Approximate values: calculated results with some random noise added.

For a system consisting of an interfacial Bi_Ge or Bi_Si defect in the Ge/Si(111) heterostructure (1.95×10¹⁴ cm⁻²), the approximate r²SCAN segregation energy (from the interior of Ge) is about -0.2 eV.
The short answer is that the approximate HSE06 + SOC hole barrier from the first layer into the second for an InAlSb (In fraction 0.875)/InGaSb (In fraction 0.6875) heterostructure, pseudomorphic on In0.875Al0.125Sb(001) (remark: a layer has next to no gap) is 0.1 eV.
For the segregation energy per defect for a Σ3 twist (110) grain boundary in Cu with its roomy atom taken out, the approximate r2SCAN (Ansatz, on a learned potential's structure, coarse mesh) value is about 0.1 eV.
Density functional theory with approximate r²SCAN puts the shift of the band offsets (GaAs less Ge) for Pb in place of Ge at the interface of GaAs on Ge(110) (1.46×10¹⁴ per cm²) at about 0.03 eV.
For the hole barrier from the lower sheet into the upper for a bilayer with MoSi2N4 on top of In2Se3-oct (remark: this method failed a lab check: barrier for holes), the approximate r2SCAN+rVV10 with HSE06 band edges value is about -0.86 eV.
For Al0.0625Ga0.9375As0.4375P0.5625/GaAs on GaAs(001), the approximate HSE06 + SOC electron barrier from the first layer into the second is about -0.24 eV.
Our approximate r²SCAN estimate of the free energy of segregation to grain boundaries for the Mo(Na) alloy at 550 K is -1.2 eV.
Note on Cl_O-Si_Zr in baddeleyite (ZrO2): binding energy (positive if they attract) (Cl_O(+1) + Si_Zr(0) → Cl_O–Si_Zr(+1)) with approximate PBE0 is 0.9 eV.
As for Ga migration by the vacancy mechanism in Co (P63/mmc, hcp, on Co's site, paired with a vacancy of Co), the activation energy of diffusion with approximate r²SCAN comes out at about 2.31 eV.
Approximate r2SCAN+rVV10 with HSE06 band edges | a bilayer with GeBi2Te4 on top of CdI2 (remark: this method failed a lab check: barrier for holes) | hole barrier from the lower sheet into the upper | about -1.37 eV
Note on a MoSe2 (0001) [P63/mmc]/InGaO3 (0001) [P63/mmc] junction: work of separation with approximate r2SCAN+rVV10 is 0.25 J/m².
In approximate HSE, the metastable transition level above valence band (+1/0) associated with As_Si-H_i in alpha-quartz SiO2 is about 1.8 eV.
With exchange and correlation described by approximate PBE0, the transition level above valence band (-4/-5) for Sc_Hf-W_Hf in ordered Hf0.5Zr0.5O2 (Pc, no. 7, ordered mixed crystal) (remark: some electrons of Sc_Hf–W_Hf(-4) may be the host's own; some electrons of Sc_Hf–W_Hf(-5) may be the host's own) is 5.9 eV.
Estimated binding energy (positive if they attract) (between neutral defects) for Mo_W-N_S in 2H-WS2 (approximate HSE): about 0.49 eV.
The migration barrier (in all three dimensions) for vacancy-assisted diffusion of substitutional Sn on C sites in diamond-cubic C (q=-2) (remark: r2SCAN's barrier changed by -0.90 eV from the smaller supercell to the larger, so it may not be converged in the cell's size), according to approximate HSE, is about 10.60 eV.
Modelling interstitial Mo (Mo_i) diffusion in zinc-blende GaAs (q=0) (remark: If the spin changes on the way, to 4 unpaired electrons, the barrier in r2SCAN could be as low as 1.26 eV; If the spin changes on the way, to 4 unpaired electrons, the barrier in HSE06 could be as low as 1.27 eV; If the spin changes on the way, to 2 unpaired electrons, the barrier in r2SCAN in the smaller cell could be as low as 1.69 eV) with approximate HSE, one finds that the migration barrier (in all three dimensions) is about 2.19 eV.
Using approximate HSE06 + SOC, we find that the electron barrier from the first layer into the second for Si0.46875Ge0.53125/Si0.8125Ge0.1875 on Si0.75Ge0.25(001) is -0.07 eV.
We report the approximate r²SCAN lowest energy found relative to the nearest pair (charge +3, 4.56 Å apart) for Ga_Zn-Sn_Zn in wurtzite ZnO (P63mc, no. 186) as about -0.15 eV.
